Machine-learning estimates, not calculations

| formula | space group | system | theory | long-range migration barrier [eV] |
|---|---|---|---|---|
| MoS2 | P63/mmc | interstitial calcium diffusion, bulk 2H, charge +2 | ML-predicted r2SCAN | 1.43 |